Estimates from a network trained on simulations for possibly hypothetical materials (not first-principles results):

When amorphous Nb79Hf21 oxide is calculated with ML-r2SCAN (remark: a learned potential made the glass), the static dielectric constant ε0 is 21.5.
We ran ML-r2SCAN on a-La2O3-Ta2O5-HfO2 (36.5 mol% La2O3 and 26.1 mol% HfO2, balance Ta2O5) (remark: a learned potential made the glass) and found that its static dielectric constant ε0 is 20.9.